| Crystal | Symmetry | Case | Method | Remark | Result |
|---|---|---|---|---|---|
| B-type pentoxide-type Nb<sub>2</sub>O<sub>5</sub> (100)/Al<sub>3</sub>Sc (111) interface | - | - | ML-r²SCAN+rVV10 with HSE06 band edges | - | electron Schottky barrier 0.32 eV |
| Ca<sub>2</sub>Y<sub>18</sub>Si<sub>6</sub>Bi<sub>5</sub> | #71 | - | ML-DFT-r2SCAN | - | mean linear CTE at room temperature 11.8 10⁻⁶/K |
| La<sub>3</sub>YSn<sub>12</sub> | #123 | - | ML-DFT-r2SCAN | - | predicted band-gap energy 0.00 eV |
| Sr<sub>3</sub>PbH<sub>2</sub> | #63 | - | ML-DFT-r2SCAN | - | rigidity modulus 20.0 GPa |
| a-Se<sub>0.42</sub>Hf<sub>0.29</sub>As<sub>0.29</sub> | - | - | ML-DFT-r2SCAN | a learned potential made the glass | static dielectric constant 18.0 |
| amorphous Zr0.9Ti0.1O1.45N0.36 on SiGe | - | - | ML-r²SCAN with hybrid band edges | a learned potential made the glass; this method failed a lab check | conduction band offset E<sub>c</sub>(Zr<sub>0.9</sub>Ti<sub>0.1</sub>O<sub>1.45</sub>N<sub>0.36</sub>) − E<sub>c</sub>(SiGe) 0.95 eV |
| GaAl<sub>35</sub>As<sub>18</sub>P<sub>18</sub> | #6 | - | ML-DFT-r2SCAN | - | predicted band-gap energy 1.86 eV |
| Re2IrB6 | Cmcm | Ir and Re on each other's sites, charge: 0 | ML-DFT-r2SCAN | - | antisite pair formation energy (nearby sites) 2.11 eV |